Approximate values: calculated results with some random noise added.

Within the approximate r2SCAN+rVV10 with HSE06 band edges approximation, the conduction offset (film less substrate) for the tetragonal MgAs₄(101)/tetragonal BaSrTi₂O₆(110) [perovskite (100)] heterojunction takes the value 0.9 eV.
Question: For the monoclinic ZrO₂(110)/C-type Lu₂Si₂O₇(110) heterojunction, what is the conduction offset (film less substrate) in approximate r2SCAN+rVV10 with HSE06 band edges? Answer: -1.21 eV.
In this work, the conduction offset (film less substrate) for the hexagonal AlN(112̄0)/tetragonal Ba₄As₂O(001) heterojunction at the approximate r2SCAN+rVV10 with HSE06 band edges level is 1.73 eV.
This section concerns the cubic ZnS(110)/rhombohedral NaYS₂(101̄4) heterojunction, whose conduction offset (film less substrate) in approximate r2SCAN+rVV10 with HSE06 band edges is 1.36 eV.
Applied to Pnma Sr2Si(100) on Fm-3m YN(100), approximate r2SCAN+rVV10 with HSE06 band edges gives the conduction offset (film less substrate) as about 0.85 eV.
With the approximate r2SCAN+rVV10 with HSE06 band edges functional, the conduction offset (film less substrate) for the cubic La₂Hf₂O₇(110)/trigonal BaMg₂P₂(0001) heterojunction works out to 0.8 eV.
Modelling the orthorhombic inverse perovskite Sr₃SiO(100)/cubic ZrO₂(110) heterojunction with approximate r2SCAN+rVV10 with HSE06 band edges, one finds that the conduction offset (film less substrate) is about -0.4 eV.
Q: What is the approximate r2SCAN+rVV10 with HSE06 band edges conduction offset (film less substrate) for Pnma YCuS2(001) on P3121 Te(10-10)? A: 1.21 eV.
Next is Pnma Mg2SiO4(101) on I-4 ZnIn2Se4(100), where approximate r2SCAN+rVV10 with HSE06 band edges puts the conduction offset (film less substrate) at about 3.23 eV.
For the trigonal Te(101̄0)/cubic GaN(100) heterojunction, approximate r2SCAN+rVV10 with HSE06 band edges gives the conduction offset (film less substrate) as -0.89 eV.
The conduction offset (film less substrate) for the 1:2 ordered perovskite Ba₃MgNb₂O₉(101̄2)/hexagonal AgCoO₂(101̄0) heterojunction, according to approximate r2SCAN+rVV10 with HSE06 band edges, is 0.24 eV.
For a system consisting of the orthorhombic Sr₂Ge(100)/monoclinic La₂SiO₅(101̄) heterojunction, the approximate r2SCAN+rVV10 with HSE06 band edges conduction offset (film less substrate) is -0.8 eV.
The approximate r2SCAN+rVV10 with HSE06 band edges number for the conduction offset (film less substrate) of the rhombohedral SnSb₂Te₄(0001)/trigonal TiS₂(0001) heterojunction is -0.1 eV.
Next is the cubic Ge(100)/tetragonal Cu₂HgGeS₄(001) heterojunction, where approximate r2SCAN+rVV10 with HSE06 band edges puts the conduction offset (film less substrate) at about 0.56 eV.
